Rough figures, taken from calculations and perturbed at random

approximate r2SCAN run on Si [Fd-3m], +1 state of B in interstitial configuration, diamond-cubic finished: hopping barrier for long-range diffusion (in all three dimensions) = 1.02 eV
approximate HSE06 run on α-Al2O3 [R-3c], C on Al's site next to Si on Al's site finished: E(0/-1) − E_VBM = 5.51 eV
approximate HSE06 run on bixbyite In2O3, complex of a vacancy on the In site and a V_O vacancy (remark: the host may rearrange around v_In–v_O(+2)) finished: binding energy (Fermi level at mid-gap) = 1.21 eV
approximate HSE06 run on HfO2 [Pca21], La substituting for Hf and Sc at a site normally held by Hf side by side (remark: the host may rearrange around La_Hf–Sc_Hf(+2); the host may rearrange around La_Hf(+1); the host may rearrange around Sc_Hf(+1)) finished: fixed-charge binding energy for La_Hf(+1) + Sc_Hf(+1) → La_Hf–Sc_Hf(+2) = 1.09 eV
approximate HSE06 run on α-quartz SiO2, B_Si-N_O complex finished: (+1/0) level measured from the valence band maximum = 2.19 eV
approximate HSE06 run on rutile GeO2 [P42/mnm], As on the Ge sublattice in the first coordination shell of the Ge monovacancy (remark: the host may rearrange around As_Ge–v_Ge(0); As_Ge–v_Ge can rearrange into a lower defect) finished: transition level above valence band (0/-2) = 0.78 eV
approximate HSE06 run on cubic BAs [F-43m], vacancy on the As sublattice paired with one C atom in place of a host As atom at nearest-neighbour distance (remark: C_As–v_As(0) can rearrange into a lower defect; v_As(+1) can rearrange into a lower defect) finished: complex binding energy with E_F at the valence band's top = 0.88 eV
approximate HSE06 run on CdTe [F-43m], interstitial F diffusion, zinc-blende, charge -1 finished: activation energy for migration (in all three dimensions) = 0.91 eV
approximate HSE06 run on ZnO [P63mc], Ti_Zn bound to a nearest-neighbour Zn vacancy in charge state 0, wurtzite finished: migration energy (within the (0 0 1) plane) = 1.42 eV
approximate HSE06 run on crystalline InGaZnO4, with Ga and Zn ordered in rows, N_O-V_In pair finished: +1/0 ionization level above the VBM = 2.22 eV
approximate HSE06 run on Hf0.5Zr0.5O2 in hafnia's polar orthorhombic form, with Hf and Zr in alternate (001) planes, Y in place of one Hf atom beside Mg replacing a Hf atom (remark: Mg_Hf–Y_Hf(-3) can rearrange into a lower defect; Mg_Hf–Y_Hf can rearrange into a lower defect) finished: binding energy (positive if they attract) (Fermi level at the conduction band's bottom) = -0.17 eV
approximate HSE06 run on beta-Si3N4 [P63/m], Mg_Si-H_i pair finished: -1/-3 thermodynamic level (from VBM) = 5.06 eV
approximate r2SCAN run on LaAlO3, interstitially diffusing Fe with charge +3, rhombohedral, unpaired electrons: 3 finished: migration barrier (along [1 2 -1]) = 2.03 eV
approximate HSE06 run on monoclinic ZrO2 [P21/c], one La atom in place of a host Zr atom paired with Ca at a site normally held by Zr at nearest-neighbour distance (remark: the host may rearrange around Ca_Zr–La_Zr(+2); the host may rearrange around Ca_Zr–La_Zr(0)) finished: (+2/0) level measured from the valence band maximum = 0.33 eV
approximate HSE06 run on 3C-SiC, B_Si-C_Si complex finished: (0/-1) level measured from the valence band maximum = 0.76 eV
approximate HSE06 run on C [Fd-3m], complex of the C vacancy and a missing C atom finished: (0/-1) level measured from the valence band maximum = 2.72 eV
approximate HSE06 run on cubic Sc2O3 [Ia-3], Si on Sc's site next to a vacancy of O finished: energy released by the reaction Si_Sc(+1) + v_O(0) → Si_Sc–v_O(+1) = 0.15 eV
approximate DFT (r2SCAN) run on Ru [P63/mmc], vanadium migration by the vacancy mechanism, hcp, on Ru's site, paired with a vacancy of Ru finished: migration barrier for 3D percolation = 2.09 eV
approximate HSE06 run on zinc-blende SiGe [F-43m], C_Si-Ga_Si complex, an ordered alloy (remark: C_Si–Ga_Si(-1) can rearrange into a lower defect; C_Si(0) can rearrange into a lower defect) finished: binding energy (positive if they attract) (Fermi level at mid-gap) = 0.3 eV
approximate HSE06 run on rutile SnO2, Al at a Sn site paired with a Nb atom occupying a Sn site finished: +1/0 thermodynamic level (from VBM) = 0.23 eV
approximate HSE06 run on wurtzite AlN [P63mc], complex of Li in place of one Al atom and Y at an Al site finished: transition level for -1/-2 relative to the VBM = 2.39 eV
approximate HSE06 run on wurtzite GaN, Ca in place of one Ga atom next to Ca substituting for Ga finished: binding energy (positive if they attract) (between neutral defects) = 0.14 eV
approximate HSE06 run on hafnon, HfSiO4, complex of substitutional B on the Si sublattice and F replacing an O atom finished: binding energy with pair and constituents neutral = 6.49 eV
approximate r2SCAN run on MoS2 [P63/mmc], Pt interstitial [0], bulk 2H (remark: r2SCAN's barrier changed by -0.10 eV from the smaller supercell to the larger, so it may not be converged in the cell's size) finished: energy barrier for diffusion (excluding formation) (within the (0 0 1) plane) = 1.09 eV